Approximate values from a learned model for materials that may not exist (not simulated directly)

With ML-r2SCAN with HSE06's shift, we obtain for (SiO<sub>2</sub>)<sub>0.756</sub>(ZnO)<sub>0.133</sub>(Sc<sub>2</sub>O<sub>3</sub>)<sub>0.067</sub>(La<sub>2</sub>O<sub>3</sub>)<sub>0.044</sub> glass (remark: a learned potential made the glass; this method failed a lab check) a predicted Tauc gap energy E<sub>T</sub> of 6.31 eV.
With ML-r2SCAN meta-GGA, we obtain for a single Ge ↔ Rh site swap in SrRh<sub>2</sub>Ge<sub>2</sub> (strontium rhodium germanide) (space group No. 139) (charge: 0) an E<sub>f</sub> (close antisite pair) of 3.68 eV.
With ML-r2SCAN meta-GGA, we obtain for MnFeSi<sub>4</sub> (manganese iron silicide) (space group No. 64) (remark: without LO-TO splitting) a highest optical phonon frequency at Γ of 511 cm-1.
Calculations on Nb<sub>4</sub>N<sub>5</sub> on a 4H-SiC (000-1) substrate with ML-r2SCAN meta-GGA yield an interfacial energy per unit area (γ<sub>int</sub>) of 0.79 J/m².
With ML-r2SCAN+rVV10, we obtain for Ga<sub>35</sub>Ge<sub>30</sub>Sb<sub>13</sub>Te<sub>22</sub> glass (at.%) (remark: a learned potential made the glass) a density (d) of 5.49 g cm⁻³.
With ML-r2SCAN+rVV10, we obtain for Pt(001) on GeO2(101) (rutile structure) (remark: this method failed a lab check) an ideal work of separation of 1.60 J/m².
Calculations on CsInBr3 (space group P-3) with ML-HSE06 hybrid DFT yield an electronic contribution to the dielectric constant of 3.44.
Calculations on a neutral Ag vacancy in TlAgSnF6 (space group P312) (Ag-rich) with ML-r2SCAN+rVV10 yield a defect formation energy of 1.25 eV.
Calculations on a Ga<sub>3</sub>ScRaAs<sub>2</sub>O<sub>12</sub>(0001) slab (space group No. 162) (from the bulk band edges) with ML-r2SCAN meta-GGA yield an ionisation energy of 4.72 eV.
With ML-HSE06+SOC, we obtain for the Zn<sub>x</sub>Cd<sub>1−x</sub>Se (x = 0.4375)/In<sub>x</sub>Al<sub>1−x</sub>As (x = 0.0625) interface grown on InP(001) (remark: this method failed a lab check) a conduction band offset (In<sub>0.0625</sub>Al<sub>0.9375</sub>As relative to Zn<sub>0.4375</sub>Cd<sub>0.5625</sub>Se) of 0.59 eV.
With ML-r2SCAN meta-GGA, we obtain for CuGa<sub>2</sub> on an InGaAs<sub>2</sub> (110) substrate an interfacial energy per unit area (γ<sub>int</sub>) of 0.65 J/m².
With ML-r2SCAN meta-GGA, we obtain for VRh<sub>3</sub> on a BeTe (110) substrate an interfacial energy per unit area (γ<sub>int</sub>) of 0.80 J/m².